A fitted model's guesses

Calculations on trigonal MgS2O6F2 (No. 147) with ML-r2SCAN+rVV10 yield a conduction-band effective mass of 0.6 m_0.
With ML-r2SCAN, we obtain for Na2PbCr2O8·2H2O (P-1) a conduction-band effective mass of 5 m_0.
With ML-r2SCAN, we obtain for Bi14MoO24 (I4/m) a conduction-band effective mass of 1.0 m_0.
Calculations on LaVF6 (Fm-3m) with ML-r2SCAN+U yield a conduction-band effective mass of 12 m_0.
Calculations on monoclinic TlDyP2S6 (No. 4) with ML-r2SCAN yield a conduction-band effective mass of 1.6 m_0.
Calculations on triclinic C13H15AlN2 (No. 2) with ML-r2SCAN+rVV10 yield a conduction-band effective mass of 5 m_0.
Calculations on monoclinic thallium yttrium thorium telluride (TlYThTe4) (No. 10) with ML-r2SCAN+rVV10 yield a conduction-band effective mass of 0.7 m_0.
With ML-r2SCAN+rVV10, we obtain for orthorhombic cesium lithium rhenium bromide (CsLiReBr6) (No. 64) a conduction-band effective mass of 6 m_0.
With ML-r2SCAN+U, we obtain for MgFe(ScO3)2 (Cm) a conduction-band effective mass of 4 m_0.
Calculations on C8H9NO (P-1) with ML-r2SCAN+rVV10 yield a conduction-band effective mass of 5 m_0.
With ML-r2SCAN, we obtain for monoclinic cesium lithium plutonium oxide (CsLiPuO3) (No. 11) a conduction-band effective mass of 12 m_0.
With ML-r2SCAN, we obtain for K4Ba3Os2SeO13 (Immm) a conduction-band effective mass of 4 m_0.
Calculations on trigonal ordered Ta0.25Nb0.75I3O (No. 158) with ML-r2SCAN+rVV10 yield a conduction-band effective mass of 2.5 m_0.
With ML-HSE06 with spin-orbit coupling where it matters, over all directions, we obtain for monoclinic manganese chromium oxide (Mn3Cr2O9) (No. 11) a conduction-band effective mass of 3 m_0.
With ML-r2SCAN+U, we obtain for TlFePO4 (P21) a conduction-band effective mass of 1.7 m_0.
With ML-r2SCAN+rVV10, we obtain for triclinic C20H40CoN4O12 (No. 2) a conduction-band effective mass of 21 m_0.
With ML-r2SCAN, we obtain for orthorhombic lanthanum vanadium oxide (LaVO4) (No. 65) a conduction-band effective mass of 1.6 m_0.
With ML-r2SCAN, we obtain for CaSi2O5 (C2/c) a conduction-band effective mass of 0.5 m_0.
Calculations on monoclinic Gd(CN2)F (No. 11) with ML-r2SCAN yield a conduction-band effective mass of 5 m_0.
Calculations on orthorhombic rubidium cerium silver selenide (RbCeAgSe3) (No. 63) with ML-r2SCAN+rVV10 yield a conduction-band effective mass of 34 m_0.
With ML-r2SCAN, we obtain for trigonal IrSi3P2 (No. 154) a conduction-band effective mass of 0.5 m_0.
Calculations on triclinic C11H17CdCl2O3 (No. 2) with ML-r2SCAN+rVV10 yield a conduction-band effective mass of 7 m_0.
With ML-r2SCAN, we obtain for orthorhombic strontium iron selenide (Sr6Fe8Se15) (No. 54) a conduction-band effective mass of 11 m_0.
With ML-r2SCAN, we obtain for monoclinic BaRh(SO4)2 (No. 12) a conduction-band effective mass of 5 m_0.
Calculations on orthorhombic Ba2ZnTeS5 (No. 36) with ML-r2SCAN+rVV10 yield a conduction-band effective mass of 0.4 m_0.
Calculations on triclinic C9H10NO9Sm (No. 2) with ML-r2SCAN+rVV10 yield a conduction-band effective mass of 7 m_0.
Calculations on monoclinic SrSiF6 (No. 14) with ML-r2SCAN yield a conduction-band effective mass of 0.6 m_0.
Calculations on orthorhombic francium cesium neptunium oxide (Fr7CsNp4O12) (No. 36) with ML-r2SCAN+U yield a conduction-band effective mass of 3 m_0.
With ML-r2SCAN+rVV10, we obtain for rhombohedral strontium tin arsenide (Sr14Sn3As12) (No. 146) a conduction-band effective mass of 2.5 m_0.
With ML-r2SCAN+rVV10, we obtain for monoclinic cesium lithium uranium telluride (Cs2Li2UTe4) (No. 12) a conduction-band effective mass of 7 m_0.
Calculations on trigonal NiFe2Br6F2 (No. 147) with ML-r2SCAN+U+rVV10 yield a conduction-band effective mass of 12 m_0.
Calculations on triclinic ScSeTe (No. 2) with ML-r2SCAN yield a conduction-band effective mass of 0.6 m_0.